These calculated values have been blurred a little, so none is exact

| compound | symmetry | case | method | remark | result |
|---|---|---|---|---|---|
| 4H-silicon carbide | P6₃mc | O_C-Al_Si pair | approximate HSE06 | - | association energy for Al_Si⁻¹ + O_C⁰ ⇌ (Al_Si–O_C)⁻¹ (isolated defects minus complex) 0.67 eV |
| baddeleyite-type hafnium dioxide | - | Sn_Hf-Sn_Hf pair | approximate HSE06 | - | association energy for Sn_Hf⁰ + Sn_Hf⁰ ⇌ (Sn_Hf–Sn_Hf)⁰ (isolated defects minus complex) 0.63 eV |
| rutile germanium oxide | P4₂/mnm | Hᵢ-Hᵢ pair | approximate HSE06 | - | association energy for Fermi level in the middle of the gap (isolated defects minus complex) -0.54 eV |
| rutile SnO2 | P42/mnm | Al on Sn's site next to F on O's site | approximate HSE06 | - | association energy for Al_Sn⁻¹ + F_O⁺¹ ⇌ (Al_Sn–F_O)⁰ (isolated defects minus complex) 0.89 eV |
| β-Ga2O3 | C2/m | Li on Ga's site next to Li on Ga's site | approximate HSE06 | the host may rearrange around Li_Ga–Li_Ga(+1) | association energy for Li_Ga⁰ + Li_Ga⁺¹ ⇌ (Li_Ga–Li_Ga)⁺¹ (isolated defects minus complex) 1.92 eV |
| α-aluminium oxide | - | Zn_Al-Mg_Al pair | approximate HSE06 | - | association energy for Mg_Al⁻¹ + Zn_Al⁰ ⇌ (Mg_Al–Zn_Al)⁻¹ (isolated defects minus complex) 0.36 eV |
| β-silicon nitride | - | P_Si-C_N pair | approximate HSE06 | - | association energy for Fermi level at the valence band maximum (isolated defects minus complex) -0.17 eV |
| monoclinic zirconium oxide | P2₁/c | V_Zr-Hf_Zr pair | approximate HSE06 | the host may rearrange around Hf_Zr–v_Zr(-1); Hf_Zr–v_Zr can rearrange into a lower defect; the host may rearrange around v_Zr(-1); v_Zr can rearrange into a lower defect | association energy for Hf_Zr⁰ + V_Zr⁻¹ ⇌ (Hf_Zr–V_Zr)⁻¹ (isolated defects minus complex) 0.03 eV |
| ZB gallium(III) arsenide | - | Liᵢ-Ga_As pair | approximate HSE06 | - | association energy for Ga_As⁻² + Liᵢ⁺¹ ⇌ (Ga_As–Liᵢ)⁻¹ (isolated defects minus complex) 0.91 eV |
| diamond cubic silicon | - | Hᵢ-N_Si pair | approximate HSE06 | - | association energy for neutral pair from neutral constituents (isolated defects minus complex) 2.22 eV |
| zircon (ZrSiO₄) | - | Y_Zr-La_Zr pair | approximate HSE06 | - | association energy for Fermi level at the host's own trapped electron's level (isolated defects minus complex) -0.21 eV |
| wurtzite zinc(II) oxide | - | Cl_O-Ag_Zn pair | approximate HSE06 | - | association energy for Ag_Zn⁰ + Cl_O⁺¹ ⇌ (Ag_Zn–Cl_O)⁺¹ (isolated defects minus complex) 0.08 eV |
| magnesia | Fm-3m | V_O-V_O pair | approximate HSE06 | - | association energy for V_O⁺¹ + V_O⁺¹ ⇌ (V_O–V_O)⁺² (isolated defects minus complex) -0.56 eV |
| CaF2 | Fm-3m | vacancy of F next to interstitial H | approximate HSE06 | the atom fills the vacancy | association energy for neutral pair from neutral constituents (isolated defects minus complex) 4.08 eV |
| hexagonal La2O3 | P-3m1 | Zr on La's site next to interstitial O | approximate HSE06 | a level of Zr_La(0) may be missing | association energy for neutral pair from neutral constituents (isolated defects minus complex) 3.23 eV |
| HZO | Pc | Y_Hf-Mg_Hf pair, an ordered alloy | approximate HSE06 | the host may rearrange around Mg_Hf–Y_Hf(+1); Mg_Hf–Y_Hf can rearrange into a lower defect; the host may rearrange around Mg_Hf(+1); a lower state of Mg_Hf(+1) may be missing; the host may rearrange around Y_Hf(+1) | association energy for Fermi level at the host's own trapped hole's level (isolated defects minus complex) 0.62 eV |
| alpha-quartz silicon dioxide | P3₂21 | Zr_Si-Hf_Si pair | approximate HSE06 | - | association energy for Fermi level at the conduction band minimum (isolated defects minus complex) 0.11 eV |
| InGaZnO4 | P2/m | Sn on In's site next to a vacancy of Zn, an ordered alloy | approximate HSE06 | Sn_In–v_Zn can rearrange into a lower defect | association energy for Fermi level in the middle of the gap (isolated defects minus complex) 0.75 eV |
| molybdenite (molybdenum(IV) sulfide) | P6₃/mmc | Se_S-F_S pair | approximate HSE06 | F_S–Se_S(0) has its parts in two layers | association energy for F_S⁰ + Se_S⁰ ⇌ (F_S–Se_S)⁰ (isolated defects minus complex) -0.39 eV |
| wurtzite AlN | P63mc | C on N's site next to Hf on Al's site | approximate HSE06 | - | association energy for Fermi level at the conduction band minimum (isolated defects minus complex) 0.28 eV |
| wurtzite GaN | P63mc | C on Ga's site next to Fe on Ga's site | approximate HSE06 | - | association energy for C_Ga⁺¹ + Fe_Ga⁻¹ ⇌ (C_Ga–Fe_Ga)⁰ (isolated defects minus complex) 0.63 eV |
| diamond-cubic Ge | Fd-3m | Sb on Ge's site next to interstitial O | approximate HSE06 | - | association energy for neutral pair from neutral constituents (isolated defects minus complex) 0.5 eV |
| cuprite dicopper oxide | - | Hᵢ-Cl_O pair | approximate HSE06 | - | association energy for Cl_O⁺¹ + Hᵢ⁺¹ ⇌ (Cl_O–Hᵢ)⁺² (isolated defects minus complex) 0.12 eV |
| zinc-blende indium(III) phosphide | F-43m | Cd_In-Be_In pair | approximate HSE06 | the host may rearrange around Be_In–Cd_In(0) | association energy for Be_In⁻¹ + Cd_In⁻¹ + 2 h⁺ ⇌ (Be_In–Cd_In)⁰ (isolated defects minus complex) 0.87 eV |
| sinoite (disilicon dinitride oxide) | - | V_O-B_Si pair | approximate HSE06 | - | association energy for B_Si⁻¹ + V_O⁰ ⇌ (B_Si–V_O)⁻¹ (isolated defects minus complex) 0.17 eV |
| tungstenite (tungsten disulphide) | P6₃/mmc | Hᵢ-Hᵢ pair | approximate HSE06 | - | association energy for neutral pair from neutral constituents (isolated defects minus complex) 2.88 eV |
| zinc-blende SiGe | - | V_Si-V_Ge pair, an ordered alloy | approximate HSE06 | v_Ge–v_Si can rearrange into a lower defect; v_Ge(0) can rearrange into a lower defect | association energy for V_Ge⁰ + V_Si⁻¹ ⇌ (V_Ge–V_Si)⁻¹ (isolated defects minus complex) 1.89 eV |
| alpha-stannous oxide | P4/nmm | Na_Sn-N_O pair | approximate HSE06 | - | association energy for Fermi level at the conduction band minimum (isolated defects minus complex) -1.16 eV |
| C | Fd-3m | B on C's site next to Ge on C's site | approximate HSE06 | - | association energy for Fermi level at the conduction band minimum (isolated defects minus complex) -0.95 eV |